# A fitted model's guesses for real and hypothetical materials (not first-principles results)

crystal; space group; case; method; remark; result
YSi2 (001) [I41/amd]/LaAlO3 (100) [Pm-3m] stack; -; -; ML-r²SCAN+rVV10 with HSE06 band edges; this method failed a lab check; electron barrier 1.09 eV
In0.0625Al0.5625Ga0.375N–In0.25Al0.0625Ga0.6875N heterointerface (substrate: AlN(0001)); -; -; ML-HSE06 with spin–orbit coupling; this method failed a lab check; hole barrier from the first layer into the second -0.64 eV
non-crystalline S29Sb12Si3Te56; -; -; ML-r²SCAN+D3; a learned potential made the glass; formation energy -0.03 eV/atom
Cs2LiVSe4; Fddd, #70; -; ML-r²SCAN+rVV10; -; hole mass 1.82 m_e
Co3AgN8; P2/m, #10; -; ML-DFT-r2SCAN; -; energy of formation 0.26 eV/atom
Ca2TiS4; P21/m, #11; -; ML-r²SCAN+rVV10; -; mean electron mass 1.66 m_e
ordered Sr0.5Ca0.5Ag; Amm2, #38; (100)-oriented surface; ML-r²SCAN+rVV10; -; work function 2.77 eV
monolayer WSe2 on NiAl(110); -; -; ML-r²SCAN+rVV10; -; unrelaxed work of separation 0.57 J/m²
Gd3Th3PaO13; R3, #146; -; ML-r²SCAN, quasi-harmonic to first order; -; mean linear thermal expansion at 300 K by r2SCAN 8.4 10⁻⁶/K
Na2PbO2; C2/c, #15; missing Na atom; an ML model of the study of a defect (r²SCAN+rVV10, against HSE06's band edges); further charges may be stable; defect's formation energy in mid-gap, under the growth that favours it 0.87 eV
non-crystalline Ga29Se25Si7Te39; -; -; ML-r²SCAN+D3; a learned potential made the glass; formation energy -0.30 eV/atom
amorphous Cu46W20Ta28Zr6; -; -; ML-DFT-r2SCAN; "a learned potential made the glass; the modulus is about 15% above a fully relaxed glass's"; Young's modulus 130 GPa